We used a machine-learned model to estimate what the named method would give for every value below; these are not calculations or measurements. Some random noise has been added.

Surrogate HSE06 | a defect pair in Si2N2O with a single As atom replacing Si next to an interstitial vanadium atom | pair binding strength (energy by which the neutral pair lies below its separate neutral constituents) | 3.7 eV
Entry for the Pt_i defect held at a dopant-vacancy complex of composition Se4V in germanium: surrogate HSE06 interstitial trapping energy (energy before capture minus energy after, neutral charge states throughout) = about 1.4 eV.
The surrogate r2SCAN value of the solute segregation energy (energy with the dopant at its preferred interface site less that with it in the semiconductor) for substitutional Be at an interface site in the Zr2Si/Si(111) stack (remark: an idealized interface) is -2.0 eV.
This section concerns the La(111)/Hf-ended HfB2(0001) (aluminium diboride structure) junction incorporating 10.5 atoms of C per square nanometre (remark: not checked against measurements), whose relaxed separation energy per unit area in surrogate r2SCAN is 3.78 J/m².
Q: What is the surrogate r2SCAN bulk-to-interface transfer energy (dopant energy at the best interface site minus that in the semiconductor) for a single Te atom replacing Si located at the Si(111)/Nb3Ir (relaxed from COD 4124664) boundary (remark: an idealized interface)? A: about -1.6 eV.
For the nearest-neighbour configuration of an interstitial O atom and Sn on the Ti sublattice in anatase TiO2, surrogate HSE06 gives the neutral-state binding energy as -0.5 eV.
Surrogate r2SCAN+rVV10 puts the relaxed interfacial work of separation for TiAl(101) in contact with Al-ended 211 MAX-type Ti2AlN(0001) across an interface containing 7.5e14 atoms/cm² of C (remark: this method has passed no lab check, and failed one on pairs that react) at 2.8 J/m2.
The surrogate r2SCAN data give the bulk-to-interface segregation energy for an interface between Yb (fcc) and SiGe(110) containing a single Cl interstitial (remark: an idealized interface) as -5.4 eV.
If surrogate HSE06 is used for the 1NN complex of a single Zn atom replacing Ge with one Hf atom in an interstitial position in SiGe, ordered as zinc blende (the real alloy is random), the resulting neutral complex binding energy is 2.23 eV.
The surrogate r2SCAN best-site segregation energy for one As atom in place of a host Ge atom in the interfacial region of Bi (arsenic type)/Ge(111) (remark: an idealized interface) is about -0.6 eV.
For CuAl2-type Ta2B(101) covered first with H at a coverage of 1/2 ML and then with Au(001) (remark: not checked against measurements), the surrogate r2SCAN relaxed separation work is 2.5 J/m2.
For the dopant segregation energy (best interface site relative to the semiconductor interior, negative if the interface is preferred) of a single C interstitial where VIr3 (relaxed from COD 1538096) meets Ge(001) (remark: an idealized interface), surrogate r2SCAN yields about -3.0 eV.
The surrogate r2SCAN functional places the segregation energy (energy change on moving the dopant from inside the semiconductor to its most stable interface site) for an interstitial H atom in the interfacial region of HfW2 (relaxed from COD 1538989)/Ge(001) (remark: an idealized interface) at about -1.5 eV.
Within surrogate r2SCAN, the segregation energy (best interface site versus semiconductor bulk, negative values favour pile-up) for a single Cu interstitial in the interfacial region of Ta2AlC/Si(001) (remark: an idealized interface) comes to -2.41 eV.
The surrogate r2SCAN segregation energy for Yb on Ge(111) with the Be_Ge substitutional defect at the interface (remark: an idealized interface) is about -0.7 eV.
Checked the surrogate r2SCAN best-site segregation energy (interface minus semiconductor interior) for B occupying one Ge site at the interface between amorphous Lu0.8Nb0.2O1.7 and Ge(001) (remark: an idealized interface; a learned potential made the glass) and got about -1.7 eV.
The surrogate r2SCAN value of the interfacial segregation energy for the TiCu2Al (relaxed from COD 1541231)/Si(111) heterointerface hosting one Mn atom in an interstitial position (remark: an idealized interface) is -2.5 eV.
